Machine-learning estimates, not calculations

## P-42_1c Pd4Se(001)/P6_3/mmc Dy(10-10)
estimated r2SCAN+rVV10 results
work of separation: 4.11 J/m^2

## P6_3/mmc Co(0001)/P6_3/mmc ZrNi3(0001)
estimated r2SCAN+rVV10 results
work of separation: 4.08 J/m^2

## R3m GeTe(11-20) on P63/mmc Na3As(10-10)
estimated r2SCAN+rVV10 results
work of separation: 0.62 J/m^2

## P4/mmm MnAl(001)/P6_3/mmc NiAs(10-11)
estimated r2SCAN+rVV10 results
work of separation: 3.35 J/m^2